Surrogate-model predictions

Ti(0001) (P6_3/mmc)/KCl(100) (Fm-3m) stack
functional: ML-r2SCAN+rVV10
remark: this method failed a lab check: work of separation
interface separation energy: 0.46 J/m²

Cs2GeF6(111) (Fm-3m)/SrAl4O7(100) (C2/c) stack
functional: ML-r2SCAN+rVV10
interface separation energy: 0.47 J/m²

Ca(111) (Fm-3m)/Ta3B2(111) (P4/mbm) stack
functional: ML-r2SCAN+rVV10
interface separation energy: 2.51 J/m²

GaF3(10-14) (R-3c)/LaFeO3(100) (Pnma) stack
functional: ML-r2SCAN+rVV10
interface separation energy: 1.69 J/m²

Ni(111) on PdSi(111) (MnP structure)
functional: ML-r2SCAN+rVV10
remark: this method has passed no lab check, and failed one on pairs that react
work of interfacial separation per unit area: 3.61 J/m²

I-42d CuBS2(110) on P42/nmc ZrO2(001)
functional: ML-r2SCAN+rVV10
interface separation energy: 1.06 J/m²

AuSn4(001) (Ccce)/TiTc(111) (Pm-3m) stack
functional: ML-r2SCAN+rVV10
interface separation energy: 3.52 J/m²

Ag(110) (Fm-3m)/Mg(0001) (P6_3/mmc) stack
functional: ML-r2SCAN+rVV10
interface separation energy: 1.77 J/m²

BiGaO3(100) (Pcca)/LiOH(001) (P4/nmm) stack
functional: ML-r2SCAN+rVV10
interface separation energy: 0.49 J/m²

Mo(111) (Im-3m)/YGe3(010) (Cmcm) stack
functional: ML-r2SCAN+rVV10
interface separation energy: 4 J/m²

NaMgAs(001) (P4/nmm)/CdSe(100) (F-43m) stack
functional: ML-r2SCAN+rVV10
interface separation energy: 0.71 J/m²

P63/mmc Ti(10-10) on P63mc BeO(10-10)
functional: ML-r2SCAN+rVV10
remark: this method failed a lab check: work of separation
interface separation energy: 1.73 J/m²

Pnma SrSnO3(010) on Pm-3m BaZrO3(100)
functional: ML-r2SCAN+rVV10
interface separation energy: 3.05 J/m²

Pm-3m ThTe(100) on Pnma SrCaSi(001)
functional: ML-r2SCAN+rVV10
remark: this method failed a lab check: work of separation
interface separation energy: 1.47 J/m²

ScB12(111) (Fm-3m)/PbSb2O6(11-20) (P-31m) stack
functional: ML-r2SCAN+rVV10
remark: this method failed a lab check: work of separation
interface separation energy: 3.36 J/m²

Cu(001)/Ga2O3(010) (β-gallia type)
functional: ML-r2SCAN+rVV10
remark: this method failed a lab check: a work of adhesion's change between two substrates
work of interfacial separation per unit area: 1.77 J/m²

Ag(110) (Fm-3m)/Cu2CdSiTe4(110) (I-42m) stack
functional: ML-r2SCAN+rVV10
remark: this method failed a lab check: work of separation
interface separation energy: 1.17 J/m²

Cmce Ga(111) on P6/mmm LaGa2(0001)
functional: ML-r2SCAN+rVV10
interface separation energy: 2.62 J/m²

PtCoO2(01-12) (R-3m)/PtIn2(110) (Fm-3m) stack
functional: ML-r2SCAN+rVV10
interface separation energy: 1.89 J/m²

In(101) (I4/mmm)/Si(100) (Fd-3m) stack
functional: ML-r2SCAN+rVV10
remark: this method failed a lab check: work of separation
interface separation energy: 1.45 J/m²

P3121 Te(10-10) on Pnma GdGaO3(100)
functional: ML-r2SCAN+rVV10
interface separation energy: 0.38 J/m²

Fd-3m YIr2(110) on P21/c SrNb2O6(010)
functional: ML-r2SCAN+rVV10
remark: this method failed a lab check: work of separation
interface separation energy: 1.67 J/m²

CdSe(0001)A (P6_3mc)/ZnTe(111)A (F-43m) stack
functional: ML-r2SCAN+rVV10
interface separation energy: 0.81 J/m²

LaGa2(10-11) (P6/mmm)/TiAl(101) (P4/mmm) stack
functional: ML-r2SCAN+rVV10
interface separation energy: 2.33 J/m²